Surrogate-model predictions

compound & method & remark & work of separation [J/m²] \\
\hline
P63/mmc Ti2GaC(0001) on I4mm BaSrTi2O6(100) [perovskite (110)] & surrogate r²SCAN+rVV10 & this method failed a lab check: work of separation & 2.79 \\
AlAs (111)B [F$\bar{4}$3m] on CaMg$_{2}$Sb$_{2}$ (0001) [P$\bar{3}$m1] & surrogate r²SCAN+rVV10 & - & 1.31 \\
Hf$_{2}$Te (001) [C2/m] on Si$_{3}$N$_{4}$ (10$\bar{1}$0) [P6$_{3}$/m] & surrogate r²SCAN+rVV10 & this method failed a lab check: work of separation & 1.95 \\
ThN (100) [Fm$\bar{3}$m] on AlAs (110) [F$\bar{4}$3m] & surrogate r²SCAN+rVV10 & this method failed a lab check: work of separation & 1.31 \\
P42/mnm Bi2MgO6(110) on I4/mcm BaTe2(112) & surrogate r²SCAN+rVV10 & - & 1.73 \\
LaGa$_{2}$ (0001) [P6/mmm] on AlSb (111)A [F$\bar{4}$3m] & surrogate r²SCAN+rVV10 & this method failed a lab check: work of separation & 2.19 \\
Mg (0001) [P6$_{3}$/mmc] on ScCl$_{3}$ (0001) [R$\bar{3}$] & surrogate r²SCAN+rVV10 & this method failed a lab check: work of separation & 0.13 \\
Ni (110) [Fm$\bar{3}$m] on TiTe$_{2}$ (0001) [P$\bar{3}$m1] & surrogate r²SCAN+rVV10 & - & 1.73 \\
Cu (110) [Fm$\bar{3}$m] on Nb$_{3}$Ge (110) [Pm$\bar{3}$n] & surrogate r²SCAN+rVV10 & - & 4 \\
ThRh$_{3}$ (110) [Pm$\bar{3}$m] on Ca$_{2}$SnO$_{4}$ (010) [Pbam] & surrogate r²SCAN+rVV10 & this method failed a lab check: work of separation & 2.97 \\
CuRhO$_{2}$ (10$\bar{1}$4) [R$\bar{3}$m] on MgO (100) [Fm$\bar{3}$m] & surrogate r²SCAN+rVV10 & - & 0.92 \\
ZrRu (100) [Pm$\bar{3}$m] on Co$_{2}$AlSi$_{2}$ (0001) [P$\bar{3}$m1] & surrogate r²SCAN+rVV10 & - & 4.97 \\
Cu (110) [Fm$\bar{3}$m] on ZrO$_{2}$ (101) [P4$_{2}$/nmc] & surrogate r²SCAN+rVV10 & this method failed a lab check: work of separation & 1.16 \\
Pmmn Ag3Sn(100) on P6/mmm YB2(11-20) & surrogate r²SCAN+rVV10 & - & 1.96 \\
Pb (001) bonded to MoC (10$\bar{1}$0) & surrogate r²SCAN+rVV10 & this method has passed no lab check, and failed one on pairs that react & 1.47 \\
MgRh$_{2}$O$_{4}$ (110) [Fd$\bar{3}$m] on BAs (110) [F$\bar{4}$3m] & surrogate r²SCAN+rVV10 & - & 2.59 \\
P4/mmm Ba2Nb5O9(001) on P42/mnm TaO2(110) & surrogate r²SCAN+rVV10 & - & 1.57 \\
Nb$_{3}$Al$_{2}$C (110) [P4$_{1}$32] on Bi$_{2}$MgO$_{6}$ (110) [P4$_{2}$/mnm] & surrogate r²SCAN+rVV10 & this method failed a lab check: work of separation & 7.02 \\
La$_{2}$Sn$_{2}$O$_{7}$ (100) [Fd$\bar{3}$m] on KBr (100) [Fm$\bar{3}$m] & surrogate r²SCAN+rVV10 & - & 0.34 \\
Pm-3m Ni3Si(110) on P63/mmc Re(0001) & surrogate r²SCAN+rVV10 & - & 5.17 \\
P63/mmc Cd(10-10) on Fd-3m ZrMo2(110) & surrogate r²SCAN+rVV10 & - & 2.82 \\
CuPd (110) bonded to BeO (10$\bar{1}$0) & surrogate r²SCAN+rVV10 & this method failed a lab check: a work of adhesion's change between two substrates & 0.91 \\
RhSi (111) [P2$_{1}$3] on Li$_{2}$O (111) [Fm$\bar{3}$m] & surrogate r²SCAN+rVV10 & this method failed a lab check: work of separation & 1.29 \\
Mg (10$\bar{1}$1) [P6$_{3}$/mmc] on Ti$_{2}$O$_{3}$ (11$\bar{2}$0) [R$\bar{3}$c] & surrogate r²SCAN+rVV10 & - & 1.46 \\